Estimates, from a fitted model

Columns: ML-estimated indentation hardness [GPa]; ML-estimated melting point [K]; ML-estimated Debye θ [K]; ML-estimated mean atomic volume [Å^3]; ML-estimated enthalpy of formation [eV/atom]
CoO9Pb3Ta2 5.8 1600 310 13.3 -2.14
Mn2.07Zn0.08Ir5B2 6.8 1800 298 12.4 -0.34
Fe0.4Mn2.26Rh5B2 6.5 1600 362 12.2 -0.42
Bi44Cs8 0.64 620 103 37 -0.18
Ti2.85Mn0.15N1.29 10.4 2300 582 12.7 -1.25
GeNa4Se4 1.26 940 203 26 -1.06
CuGeNa2 1.89 820 252 22 -0.14
B2Rh 17.1 1800 593 8.9 -0.26
Cr2Fe0.96Ni0.04S4 2.76 1600 379 17.8 -0.72
Y3Sb0.8As0.2O7 10.4 2300 530 13.0 -3.31
Fm-3m Ag12Mo 1.86 1100 204 17.2 0.15
Mg0.1Al0.9N 17.2 2400 902 10.6 -1.61
N2Ni3 5.1 1400 458 9.2 0.03
B5Ho3O12 13.2 1800 640 9.8 -3.30
BaNi3 3.80 1300 225 18.0 -0.07
P63/mmc ZrFe2AlC2 8.0 1900 550 11.6 -0.43
Al4Ag5 3.33 930 298 16.6 -0.08
Hf4Ta2C5 18.5 3500 473 12.8 -0.99
CdLuCuS3 2.41 1400 238 21 -1.27
CeMn12 6.6 1500 384 13.8 -0.07
F-43m MgRhTiY 3.83 1300 264 19.4 -0.45
Co2O 4.58 1500 363 10.4 -0.69
CaMg2W2 3.90 1400 286 21 0.14
Hf0.1Ti0.9C0.99 28.7 3200 839 10.8 -0.97
Fe0.9Ni0.1As 8.0 1200 408 13.9 -0.24
Ge5Rh3Y2 5.7 1600 326 17.5 -0.84
CaNd2Sn2 2.66 1800 235 30 -0.83
HfNbPtTiZr 5.8 1800 250 18.8 -0.55
Tl7Te4 1.08 730 94.3 32 -0.27
Sb0.1Ho0.9S0.99Cl0.006 4.43 2100 275 23 -2.21
As2AuCa 2.45 1200 210 21 -0.62
Y0.01Mg2.99Bi0.97Sb1.03 0.63 1100 197 27 -0.43